crystal & space group & case & method & remark & result \\
\hline
Pb₂YSbO₆ & R3̄ & substitutional C impurity at the Sb site (C_Sb), at the allowed chemical potentials that minimize its formation energy & ML-r2SCAN with HSE06 band edges & further charges may be stable & formation energy with Fermi level in mid gap 2.61 eV \\
KBa(NO₂)₃ & R3 & - & ML-r²SCAN & without LO-TO splitting & highest zone-center phonon 1373 cm⁻¹ \\
amorphous Ge34Se55Te11 & - & - & ML-r2SCAN with HSE06's shift & a learned potential made the glass; this method failed a lab check & predicted Tauc gap 1.21 eV \\
amorphous SiO₂/HfO₂ with a mixed-oxide dipole layer (75% Ra, 25% Ca) & - & - & ML-r²SCAN & a learned potential made the glass; this method failed a lab check; the HfO2 is largely crystalline & threshold shift -1.119 V \\
Sr2CaSiO & P4/mmm & - & ML-r²SCAN & - & shear modulus 45.9 GPa \\
KTl₃(SeS₃)₂ & C2/m & - & ML-HSE & - & predicted band gap 1.46 eV \\
β-AlIn0.5Ga0.5O3/β-AlGaO3 on β-Ga2O3(010) & - & - & an ML model of a dielectric-dependent hybrid with spin–orbit coupling & this method failed a lab check & electron barrier from the first layer into the second 1.06 eV \\
Ag₂MgGeO₄ & Pmn2₁ & - & ML-r²SCAN & - & shear modulus 18.5 GPa \\
a-ZrO₂ with a TaPt overlayer & - & - & ML-r²SCAN & a learned potential made the glass & unrelaxed work of separation 3.27 J/m² \\
RbSnO2 & R-3 & - & ML-r²SCAN & - & electronic permittivity by r2SCAN 3.47 \\
a-HfO₂ with a Cu₃Mo overlayer, interfacial oxygen 2 nm⁻² & - & - & ML-r²SCAN & a learned potential made the glass; this method failed a lab check & effective work function 4.43 eV \\
MgGe₄ & P3₁21 & Mg_Ge + Ge_Mg antisite pair, charge: 0 & ML-r²SCAN & - & energy to exchange two nearby atoms 1.22 eV \\
a-P₀.₅₆C₀.₂₅Si₀.₁₉ (2.742 g/cm3) & - & - & ML-r2SCAN+rVV10 & a learned potential made the glass & Young's modulus 167 GPa \\
Ir(001) on YOF(0001) (rhombohedral oxyfluoride structure) & - & - & ML-r2SCAN+rVV10 with HSE06 band edges & - & electron barrier 4.03 eV \\
Li3AlF6 & Pna21 & - & ML-r2SCAN+U & without LO-TO splitting & highest zone-center phonon 689 cm⁻¹ \\
MoCr₄Ga & F4̄3m & - & ML-r²SCAN & - & formation energy 0.23 eV per atom \\
Ba₆PdTe₅ & C2/m & - & ML-r2SCAN+rVV10 & - & predicted band gap 1.77 eV \\
Sc3PtZn & Cmcm & - & ML-r²SCAN & - & shear modulus 42.6 GPa \\
Nb₉Cu₃Ni₃MoO₂₄ & Cc & - & ML-r²SCAN & - & mean linear thermal expansion at 300 K 5.7 ppm/K \\
CrS₂ & R3̄m & - & ML-r²SCAN & - & predicted band gap 0.00 eV \\
BaScCuTe₂Se & Cmcm & - & ML-r2SCAN+rVV10 & - & shear modulus 30.8 GPa \\
Sr9Ac2Y4U3N18 & P-1 & (001) surface & ML-r²SCAN & - & surface energy 0.75 J/m² \\
InGaP₂(0 1 0) surface & Pmc2₁ & - & ML-r2SCAN+rVV10 & - & ionization energy 5.36 eV \\
Hf₂Mn₂In₅Co₃Cu₆ & Cmmm & - & ML-r²SCAN & - & shear modulus 56 GPa \\
a-SiO₂ with a SiSc overlayer & - & - & ML-r²SCAN & a learned potential made the glass & unrelaxed work of separation 1.85 J/m² \\
crystalline W3Ir on amorphous ZrO2 with 4.5 O/nm² between them & - & - & ML-r²SCAN & a learned potential made the glass & unrelaxed work of separation 3.30 J/m² \\
CsVO(SO₄)₂ & P2₁/c & - & ML-HSE & - & predicted band gap 3.34 eV \\
Cu₃Cr₄S₈ & R3m & - & ML-r²SCAN & - & bulk modulus 94 GPa \\
NaK₂Br₃ & Immm & - & ML-r2SCAN+rVV10 & - & electron effective mass 0.37 electron masses \\
cobalt aluminide (110) bonded to rhombohedral oxyfluoride-type yttrium oxyfluoride (0001) & - & - & ML-r2SCAN+rVV10 with HSE06 band edges & - & electron barrier 2.96 eV \\
Nd3In3Sn4Pd2 & Fmmm & - & ML-r²SCAN & - & formation energy -0.68 eV per atom \\
W5GaC2 & Immm & (103) surface & ML-r²SCAN & - & work function 4.54 eV \\